Estimated by a model fitted to DFT

ferroelectric orthorhombic HfO2, copper substituting for hafnium next to magnesium substituting for hafnium (Cu_Hf–Mg_Hf); ML-predicted DFT-HSE06; Eb for neutral pair from neutral constituents (positive means attraction) 1.45 eV